ML estimates

With ML-r2SCAN with HSE06 band edges, we obtain for a holmium dopant on a calcium site (Ho_Ca) in Ca₃ZrSi₂O₉ (P2₁/c) (in the growth environment that most promotes this defect) (remark: further charges may be stable) a defect formation enthalpy with the Fermi energy at midgap of -0.94 eV.

Calculations on ZrSc₃Sn₂C (Cmcm) with ML-r2SCAN meta-GGA yield a mean linear CTE at 300 K of 9.5 10⁻⁶/K.

With ML-r2SCAN+rVV10, we obtain for monolayer HfS₂ supported on RhTe₂ an unrelaxed interfacial cleavage energy of 0.26 J/m^2.

With an ML model of the study of a defect (r2SCAN+rVV10, against HSE06's band edges), we obtain for Tb substituting for In in hexagonal indium antimonide (No. 186) (remark: further charges may be stable) a defect formation enthalpy at mid-gap EF under the growth conditions most favourable to the defect of 1.64 eV.